ML-r²SCAN with HSE06 band edges predicts that Mg_Y in Y2(CN2)3 (No. 167) (remark: further charges may be stable) has a (-/0) CTL above the VBM of 1.24 eV.